Machine-learning estimates for possibly hypothetical materials (not first-principles results).

Calculations on the (100) surface of BaTe2O5 (P21/c) (from the bulk band edges) with ML-r2SCAN meta-GGA yield an ionization potential of 6.13 eV.
With ML-r²SCAN+rVV10, we obtain for a (11-1)-oriented Bi2S2Se surface (#15) (from the bulk band edges) an ionization potential of 5.50 eV.